According to ML-r2SCAN, GeS (space group #19) (calculated at 300 K) has a κ$_L$ of 2.4 W/(m·K).
According to ML-r2SCAN, CdZnSe2 (space group R-3) (at 300 K) has a κ$_L$ of 3.2 W/(m·K).
At the ML-r2SCAN level, ordered Mg$_{0.75}$Cd$_{0.25}$Se (space group #65) (calculated at 300 K) shows a κ$_L$ of 3.0 W/(m·K).
According to ML-r2SCAN, LiNdPd$_2$O$_6$ (space group #26) (calculated at 300 K) has a κ$_L$ of 8 W/(m·K).
According to ML-r2SCAN, SmCa$_2$O$_4$Cl (space group #123) (calculated at 300 K) has a κ$_L$ of 4 W/(m·K).
At the ML-r²SCAN+U level, CaMgNi(PO$_4$)$_2$ (space group #2) (calculated at 300 K) shows a κ$_L$ of 2.8 W/(m·K).
According to ML-r²SCAN+rVV10, ordered In$_{0.5}$Ga$_{0.5}$As$_{0.5}$P$_{0.5}$ (space group #160) (calculated at 300 K) has a κ$_L$ of 23 W/(m·K).
At the ML-r²SCAN+rVV10 level, Mg$_3$Ga$_2$Ru$_2$Se$_7$S$_3$ (space group #1) (calculated at 300 K) shows a κ$_L$ of 6 W/(m·K).